# Approximate values from a learned model for real and hypothetical materials (not simulated directly)

With ML-r2SCAN+rVV10 with HSE06 band edges, we obtain for Cd(0001) on a Na2O(111) (antifluorite type) substrate a ΦBn of 1.7 eV.
With an ML model of the study of a defect (r2SCAN+rVV10, against HSE06's band edges), we obtain for interstitial H in CdAs2 (space group Pna21) (remark: further charges may be stable) a ΔEf of the defect at midgap under optimal growth conditions for its formation of 1.6 eV.
With ML-r2SCAN, we obtain for a pair of Mn_In and In_Mn antisite defects in tetragonal In2 Mn1 (space group I4/mcm) (charge: 0) an antisite pair formation energy (nearby sites) of 1.1 eV.
With ML-r2SCAN+rVV10, we obtain for monoclinic C14H20N2NaO2P (space group Cc) a CBM effective mass of 6 m_e.
With ML-r2SCAN+rVV10, we obtain for amorphous Al0.8Zr0.15Ta0.05Ox (remark: a learned potential made the glass) a ρ of 4.0 g/cc.
With ML-r2SCAN, we obtain for amorphous Fe59Co27B14 (remark: a learned potential made the glass) an energy of formation from the elements of 0.0 eV atom⁻¹.
With ML-r2SCAN, we obtain for Cr3Rh on an a-Al2O3 substrate (remark: a learned potential made the glass; this method failed a lab check) an effective work function of 4.3 eV.
With ML-r2SCAN+rVV10, we obtain for the tetragonal Ba4 O1 Rb1 Sb3 (100) surface (space group I4/mcm) an ionization energy of 2.3 eV.